Approximate values: calculated results with some random noise added.

Checked the approximate r2SCAN segregation energy at the deepest site for O solute in hcp Co at 450 K and got -0.49 eV.
Note on a N–H defect pair (N_O–H_i) in zircon-type HfSiO4 (remark: N_O–H_i(-2) is lower with its parts further apart): metastable transition level below conduction band (-1/-2) with approximate HSE06 is 2.3 eV.
This section concerns substitutional Bi on Ge or Si sites at the Si0.75Ge0.25/Si(001) interface (incorporated dose: 1.69x10^14 at/cm2) (remark: the alloy is an ordered stand-in), whose energy relative to the main interface site (in place of Ge, in the interior of Si0.75Ge0.25) in approximate HSE06 is 0.01 eV.
For Sc substituting for Ga or In at the In0.5Ga0.5As/InP(001) interface (incorporated dose: 0.72x10^14 at/cm2), the segregation energy (from the interior of In0.5Ga0.5As) expected from approximate r2SCAN is -0.1 eV.
The approximate HSE06 functional places the segregation energy (from the interior of In0.5Al0.5As) for interstitial Cl at the In0.5Al0.5As/InP(001) interface (incorporated dose: 1.43x10^14 at/cm2) (remark: a nearly equal site gives another shift) at about 0.1 eV.
With the approximate r2SCAN+rVV10 with HSE06 band edges functional, the electron barrier from the lower sheet into the upper for a bilayer with LaOBr on top of MoSeTe works out to 0.83 eV.
The transition level below conduction band (+1/-1) obtained with approximate HSE06 for an Al–B defect pair (AlMg–BMg) in periclase (MgO) (remark: Al_Mg–B_Mg(-1) has rearranged away from the named sites; Al_Mg–B_Mg can rearrange into a lower defect) is 0.5 eV.
Next is Al migration by the interstitial mechanism in HfO2 (Pca21, polar orthorhombic, charge +3) (remark: 1 of the search's elastic bands or relaxations gave no result, which could hide a lower path), where approximate HSE06 puts the migration barrier (along [0 0 1]) at 2.3 eV.
In approximate HSE06, the metastable transition level below conduction band (-3/-4) associated with a B–Li defect pair (BBe–LiBe) in α-BeO (remark: some electrons of B_Be–Li_Be(-4) may be the host's own; B_Be–Li_Be(-4) may not be converged) is about 1.0 eV.
The short answer is that the approximate r2SCAN free energy of segregation to grain boundaries for Rh in Ni at 850 K is -0.3 eV.
The partition energy (inside Si0.5Ge0.5 less inside Ge) obtained with approximate HSE06 for substitutional Sb on Ge or Si sites at the Si0.5Ge0.5/Ge(001) interface (incorporated dose: 1.55x10^14 at/cm2) (remark: the alloy is an ordered stand-in) is about -0.17 eV.
For the top of the highest hop in which the guest moves for the Al–vacancy pair moving on the Zr sublattice in rock-salt ZrN (remark: The lowest form has the vacancy as far from the guest as the definition allows, so they may repel, and be kept together only by the definition), the approximate r2SCAN value is about 2.0 eV.
For a system consisting of the MgS1−xSex (x = 0.5)–HgxMg1−xSe (x = 0.125) heterointerface, (001) orientation, at the in-plane lattice constant of InP, the approximate HSE06+SOC hole barrier from the first layer into the second is -0.54 eV.
